Estimates, from a fitted model

# ML-estimated formation enthalpy [eV/atom]; ML-estimated bulk modulus K [GPa]
Rb4MnBr6 (R-3c), -1.85, 15.8
Sr5Sc2F16, -4.25, 72
Co$_{1.96}$Mn$_{1.03}$Sn$_{0.61}$Si$_{0.4}$ (Fm$\bar{3}$m), -0.28, 187
Ag$_3$SbSe$_4$, -0.15, 38.7
AgZrSN, -1.16, 111
GaSF$_7$, -2.13, 13.4
CaGeN$_2$, -0.84, 126
HgBi$_2$O$_4$, -1.05, 44.0
K$_5$Fe$_3$F$_{14}$, -2.86, 38.0
TaC$_2$, -0.33, 321
Cr$_2$V, -0.01, 222
NaAuBr4 (P21/c), -0.74, 13.5
GaAg$_4$, -0.02, 96
Sr$_5$Ir$_2$, -0.18, 31.1
Sb2Rh4SeO14, -1.16, 188
K$_2$PbBr$_6$, -1.28, 13.7
Nb$_2$H, -0.12, 178
HgI$_3$Na, -0.75, 13.7
RuAg$_4$Pt$_5$ (P4/mmm), 0.05, 193
rhodium(III) bromide (RhBr$_3$), -0.59, 23.5
Sc$_3$Pb$_2$, -0.62, 69
KCe(TeO$_3$)$_2$, -2.08, 38.5
Cu$_8$GeTe$_6$ (F$\bar{4}$3m), -0.15, 58
Nd$_2$Se$_{1.42}$Mg$_{1.58}$, -1.31, 56